Within ML-r²SCAN+rVV10, trigonal MgMn2Sb2 (space group P-3m1, No. 164) is found to have a band gap pressure coefficient of -36 meV/GPa. Within ML-r²SCAN, Zr3Sc3Ag3Se4S8 (space group P1) is found to have a band gap pressure coefficient of -38 meV/GPa. Within ML-r²SCAN+rVV10, LiAgHPSe3 (space group C2) is found to have a band gap pressure coefficient of -106 meV/GPa. monoclinic HfNi2Sn2Zr (space group Pm, No. 6) was studied in ML-r²SCAN, where its band gap pressure coefficient equals 4 meV/GPa. orthorhombic CsLaS3Zn (space group Cmcm, No. 63) was studied in ML-r²SCAN+rVV10, where its band gap pressure coefficient equals -25 meV/GPa. Within ML-r²SCAN, monoclinic AlGdNaO6P (space group P2_1/c, No. 14) is found to have a band gap pressure coefficient of 41 meV/GPa. Within ML-r²SCAN, triclinic Cu6S9Sb4 (space group P1, No. 1) is found to have a band gap pressure coefficient of -7 meV/GPa. Within ML-r²SCAN+rVV10, triclinic CoH12O12Tl3 (space group P-1, No. 2) is found to have a band gap pressure coefficient of 20 meV/GPa. Within ML-r²SCAN+rVV10, triclinic C13H12N4O (space group P-1, No. 2) is found to have a band gap pressure coefficient of -80 meV/GPa. triclinic C9H16ClPtNO8 (space group P-1, No. 2) was studied in ML-r²SCAN+rVV10, where its band gap pressure coefficient equals -32 meV/GPa. Within ML-r²SCAN, orthorhombic AgK3Pb4 (space group Pmmn, No. 59) is found to have a band gap pressure coefficient of -80 meV/GPa. orthorhombic GePdSe3 (space group Cmc2_1, No. 36) was studied in ML-r²SCAN+rVV10, where its band gap pressure coefficient equals -185 meV/GPa. Within ML-r²SCAN+rVV10, monoclinic In2O6Sc2Ti (space group C2/m, No. 12) is found to have a band gap pressure coefficient of -124 meV/GPa. Within ML-r²SCAN, KEuTe2O8 (space group C2/c) is found to have a band gap pressure coefficient of 25 meV/GPa. Within ML-r²SCAN, monoclinic BBaS4Y (space group C2/m, No. 12) is found to have a band gap pressure coefficient of -36 meV/GPa. Within ML-r²SCAN+U, monoclinic Bi2CoFeO8Sr2 (space group Pm, No. 6) is found to have a band gap pressure coefficient of -13 meV/GPa. Within ML-r²SCAN, monoclinic Ag2AuIrO2Pd2S8 (space group P2_1/c, No. 14) is found to have a band gap pressure coefficient of -28 meV/GPa. Within ML-r²SCAN+U, monoclinic O18P3PtS3Si (space group Cc, No. 9) is found to have a band gap pressure coefficient of 19 meV/GPa. Within ML-r²SCAN, tetragonal Fe3MnSe4 (space group I-42m, No. 121) is found to have a band gap pressure coefficient of -40 meV/GPa. Within ML-r²SCAN, Rb3PO4 (space group Pmmn) is found to have a band gap pressure coefficient of 131 meV/GPa. orthorhombic C5H9N2O8Nd (space group C222_1, No. 20) was studied in ML-r²SCAN+rVV10 (remark: 4f levels left out), where its band gap pressure coefficient equals -12 meV/GPa. Within ML-r²SCAN, cubic F6SiSn (space group Fm-3m, No. 225) is found to have a band gap pressure coefficient of -65 meV/GPa. Within ML-r²SCAN+U, rhombohedral AsKNiO4 (space group R-3, No. 148) is found to have a band gap pressure coefficient of 36 meV/GPa. hexagonal HoO3Ta (space group P6_3/mmc, No. 194) was studied in ML-r²SCAN (remark: 4f levels left out), where its band gap pressure coefficient equals 9 meV/GPa. Within ML-r²SCAN, Ag2CdSiSe2Te2 (space group P-1) is found to have a band gap pressure coefficient of 58 meV/GPa. Within ML-r²SCAN, monoclinic B3Li3Pr2Te9 (space group P2_1/c, No. 14) (remark: 4f levels left out) is found to have a band gap pressure coefficient of -72 meV/GPa. Within ML-r²SCAN+U, NiScTeO6 (space group P42nm) is found to have a band gap pressure coefficient of 23 meV/GPa. Within ML-r²SCAN+U, monoclinic MgMnS6Y2 (space group P2_1/c, No. 14) is found to have a band gap pressure coefficient of 10 meV/GPa. BiCr2VO6 (space group P1) was studied in ML-r²SCAN+U, where its band gap pressure coefficient equals -8 meV/GPa. Within ML-r²SCAN, monoclinic NbO5Ta (space group C2/c, No. 15) is found to have a band gap pressure coefficient of 17 meV/GPa. Ni2FeAsO6 (space group P1) was studied in ML-r²SCAN+U, where its band gap pressure coefficient equals -3 meV/GPa. Within ML-r²SCAN, monoclinic BCaKO3 (space group P2_1, No. 4) is found to have a band gap pressure coefficient of 100 meV/GPa.